## (100)-oriented Ag3AuS2 surface (space group I4132, No. 214)
ML-r²SCAN results
surface energy σ: 0.43 J m-2

## Ca2ZnGaSi4Pd2 (space group I-4m2, No. 119)
ML-r²SCAN results
bulk modulus K: 95 GPa

## Pnma Co2Si(101) on Pm-3m CuAu3(100)
ML-r2SCAN+rVV10 results
remark: this method failed a lab check
separation work: 3.46 J m-2

## AgMg(110) in contact with valentinite-structured Sb2O3(100)
ML-r2SCAN+rVV10 with HSE06 band edges results
Ec − EF at the interface: 0.79 eV

## Sn2Be2As3P (space group C2, monoclinic), Nd incorporated on the Sn sublattice, defect formation energy minimized over growth conditions
ML-r2SCAN with HSE06 band edges results
remark: further charges may be stable
midgap formation energy: 2.34 eV

## Ge(001)/TaV2 interface
ML-r2SCAN with HSE06 band edges results
remark: this method failed a lab check
Ec − EF at the interface: 0.55 eV

## Zr9Ta7N24 (space group R3, No. 146)
ML-r²SCAN results
room-temperature resistivity: 130 μΩ·cm

## ScGaCr2O6 (space group R3, No. 146)
ML-r²SCAN results
estimated band gap: 2.73 eV

## Pnma YAlO3(100)/P4/nmm BiOF(001) heterointerface, lattice match 2
ML-r2SCAN+rVV10 with HSE06 band edges results
valence band offset ΔEv (positive if lower in BiOF): 0.20 eV

## amorphous tantalum silicon hafnium oxide (Ta0.75Si0.21Hf0.04O2.375)
ML-r2SCAN with HSE06's shift results
remark: a learned potential made the glass; this method failed a lab check
estimated optical gap E_opt from Tauc extrapolation: 4.83 eV

## (114)-oriented GePd2Pt surface (space group I4/mmm, No. 139)
ML-r²SCAN results
surface energy σ: 1.42 J m-2

## ordered Mg0.25Zn0.75Te (space group I-42m, No. 121), Mg and Zn on each other's sites, charge: 0
ML-r²SCAN results
E_f (close antisite pair): -0.04 eV

## Ce2Ru3Ir3P4 (space group P2/m), (102) surface
ML-r²SCAN results
surface energy σ: 1.77 J m-2

## silicon phosphide (space group I4mm, No. 107)
ML-r²SCAN results
room-temperature resistivity: 7.7 μΩ·cm

## strontium metaniobate (space group P63/mcm, No. 193), oxygen self-interstitial (O_i)
ML-HSE06 results
remark: further charges may be stable
ε(+/0) − Ev: 1.27 eV

## a-ZrO2 with a Ti3Al overlayer, with 7 O/nm² at the interface
ML-r²SCAN results
remark: a learned potential made the glass; this method failed a lab check
effective gate work function φm,eff: 3.70 eV

## Rb4Cu8Te9S12 (space group Cccm)
ML-r²SCAN results
bulk modulus K: 26.7 GPa

## BeTe(110)/Pd5In3 interface
ML-r2SCAN with HSE06 band edges results
remark: this method failed a lab check
Ec − EF at the interface: 1.83 eV

## CaLaNi2Sb2 (space group P63/mmc)
ML-r²SCAN results
E_f: -0.87 eV atom⁻¹

## palladium, dilute Hf solute
ML-r²SCAN results
enthalpy of dissolution of the solute from its elemental form: -3.78 eV

## RhPt5 (space group C2/m, No. 12)
ML-r²SCAN results
ħω_p: 6.94 eV

## Ce(ClF)(BF4)2F (space group P21/m, No. 11), chlorine hopping between interstitial positions, ion charge: 1, path: the easiest
ML-HSE06 on a learned potential's paths results
migration barrier: 0.55 eV

## BiSb7Te12 (space group C2/m, No. 12), neutral antimony-site vacancy (V_Sb), antimony-rich environment
ML-r2SCAN+rVV10 results
ΔEf: 0.68 eV

## TbPtPd (space group R-3m, No. 166)
ML-r²SCAN results
ħω_p: 3.27 eV

## Sb3C on amorphous ZrO2
ML-r²SCAN results
remark: a learned potential made the glass; this method failed a lab check
effective gate work function φm,eff: 4.43 eV

## amorphous Si74Ba19Zr7 oxide
ML-r2SCAN+rVV10 results
remark: a learned potential made the glass
density: 3.20 g/cm³

## body-centered tetragonal indium, dilute Cu solute
ML-r²SCAN results
enthalpy of dissolution of the solute from its elemental form: 0.77 eV

## CsNbW2Se6 (space group P-62m), at 300 K
ML-r2SCAN+rVV10 results
lattice thermal conductivity without isotope scattering: 6.1 W/mK

## lead (space group I4/mmm, No. 139), dilute P solute
ML-r²SCAN results
enthalpy of dissolution of the solute from its elemental form: 0.71 eV

## In6CrO12 (space group R-3, No. 148), neutral oxygen-site vacancy (V_O), oxygen-rich environment
ML-r²SCAN results
ΔEf: 1.26 eV

## BaMoO4 (space group P21/c), interstitial Mo
ML-r2SCAN with HSE06 band edges results
remark: further charges may be stable
ε(+/0) − Ev: 4.42 eV

## SrCa24Mg7O32 (space group Fmmm)
ML-r²SCAN results
electron band mass: 0.58 m_e